Estimated by a model fitted to DFT

compound	case	method	remark	ε(0/-1) − E_V [eV]
monoclinic HfO2	O vacancy and an extra Fe atom between lattice sites on neighbouring sites	ML-predicted HSE06	shallow levels aren't counted	5.05